{"compound": "NiAl(110) on TaN-ended TaN(11−21) (ε-TaN structure)", "method": "ML-r2SCAN+rVV10", "interface distance d_int [Å]": 2.03}
{"compound": "RuAl(110) in contact with V-terminated V3Si(001) (A15 type)", "method": "ML-r2SCAN+rVV10", "interface distance d_int [Å]": 1.89}
{"compound": "Pb(111) in contact with MoSi-terminated Mo3Si(001) (A15 type)", "method": "ML-r2SCAN+rVV10", "interface distance d_int [Å]": 2.13}
{"compound": "Pt3Sn(111) on ZrSi2(001) (C49 structure)", "method": "ML-r2SCAN+rVV10", "interface distance d_int [Å]": 1.79}
{"compound": "Zn(0001) in contact with VN(110) (rock salt type)", "method": "ML-r2SCAN+rVV10", "interface distance d_int [Å]": 2.13}
{"compound": "Pt(001) in contact with Ti-terminated Ti2AlC(0001) (211 MAX type)", "method": "ML-r2SCAN+rVV10", "interface distance d_int [Å]": 2.06}
{"compound": "W(110) in contact with OsB2(210) (ruthenium diboride type)", "method": "ML-r2SCAN+rVV10", "interface distance d_int [Å]": 1.44}
{"compound": "Os(0001) in contact with Ga2O3(01−12) (corundum structure)", "method": "ML-r2SCAN+rVV10", "interface distance d_int [Å]": 2.02}
{"compound": "Al3Sc(111) in contact with Ti5Si3(10−10) (Mn5Si3 type)", "method": "ML-r2SCAN+rVV10", "interface distance d_int [Å]": 2.00}
{"compound": "Ir(111) on Al2SiO5(001) (andalusite structure)", "method": "ML-r2SCAN+rVV10", "interface distance d_int [Å]": 2.05}
{"compound": "Ag(001) on GaPO4(01−12) (berlinite structure)", "method": "ML-r2SCAN+rVV10", "interface distance d_int [Å]": 1.89}
{"compound": "Ir(111) in contact with MgWO4(−111) (wolframite type)", "method": "ML-r2SCAN+rVV10", "interface distance d_int [Å]": 1.97}
{"compound": "CuPd(110) in contact with SiC(11−20) (4H structure)", "method": "ML-r2SCAN+rVV10", "interface distance d_int [Å]": 1.87}
{"compound": "Cr(110) in contact with ReB2(11−20) (rhenium diboride type)", "method": "ML-r2SCAN+rVV10", "interface distance d_int [Å]": 1.85}
{"compound": "AgMg(110) in contact with HfN(001) (rock salt type)", "method": "ML-r2SCAN+rVV10", "interface distance d_int [Å]": 2.63}
{"compound": "NiAl(110) in contact with ZnO(10−10) (wurtzite type)", "method": "ML-r2SCAN+rVV10", "interface distance d_int [Å]": 2.01}
{"compound": "Pt(111) on Ru-ended RuSi(111) (caesium chloride structure)", "method": "ML-r2SCAN+rVV10", "interface distance d_int [Å]": 1.85}
{"compound": "Pt(001) in contact with TaN(10−11) (ε-TaN structure)", "method": "ML-r2SCAN+rVV10", "interface distance d_int [Å]": 1.52}
{"compound": "Sn(100) in contact with ZrO2(101) (tetragonal zirconia structure)", "method": "ML-r2SCAN+rVV10", "interface distance d_int [Å]": 2.40}
{"compound": "AgMg(110) in contact with TeO2(100) (paratellurite type)", "method": "ML-r2SCAN+rVV10", "interface distance d_int [Å]": 1.50}
{"compound": "TiN(001) in contact with SrHfO3(001) (orthorhombic perovskite type)", "method": "ML-r2SCAN+rVV10", "interface distance d_int [Å]": 2.01}
{"compound": "Ag(001) on AlN(11−20) (wurtzite structure)", "method": "ML-r2SCAN+rVV10", "interface distance d_int [Å]": 2.21}
{"compound": "AgMg(110) in contact with AlF3(01−12) (rhombohedral trifluoride type)", "method": "ML-r2SCAN+rVV10", "interface distance d_int [Å]": 1.66}
{"compound": "Os(0001) in contact with CaO(110) (rock salt type)", "method": "ML-r2SCAN+rVV10", "interface distance d_int [Å]": 2.31}